Estimates for ideal, clean interfaces

NiAl(110) [Pm-3m]/Ti3Se4(10-10) [P63/m]
functional: ML-estimated r²SCAN+rVV10
interfacial work of separation: 1.4 J m-2